Output of a DFT surrogate.

K2P2S6 (space group #71) by ML-r²SCAN+rVV10 → hole effective mass along the c axis 1.95 m₀
CaMnV2O8 (space group #147) by ML-r²SCAN+U → hole effective mass along the c axis 4.9 m₀
BOI (space group P4/nmm) by ML-r²SCAN+rVV10 → hole effective mass along the c axis 5.1 m₀
Li2Co2NiO6 (space group #13) by ML-r²SCAN+U → hole effective mass along the c axis 4.1 m₀
Rb2ThF6 (space group #189) by ML-DFT-r2SCAN → hole effective mass along the c axis 9.3 m₀
Pr3Bi3Pt2S2O17 (space group C2/c) by ML-r²SCAN+U → hole effective mass along the c axis 2.59 m₀
CaLaAgTe3 (space group #63) by ML-r²SCAN+rVV10 → hole effective mass along the c axis 0.71 m₀
Cd2Ni2H2O5 (space group Ccc2) by ML-DFT-r2SCAN → hole effective mass along the c axis 4.0 m₀